Output of a DFT surrogate for materials that may not exist (not first-principles results).

AlBiCl9K (Pm); ML-HSE06; estimated band gap: 2.14 eV
Ba3Po2B6W2 (P2); ML-r²SCAN; bulk modulus: 59 GPa